{"compound": "BaRuF5", "space_group": "P212121", "method": "ML-r2SCAN+U", "highest magnetic moment on any atom [μB]": 0.7}
{"compound": "orthorhombic KYGeSeO6", "space_group": "Pnma, orthorhombic", "method": "ML-r2SCAN", "predicted minimum direct band gap with spin-orbit coupling [eV]": 4.4}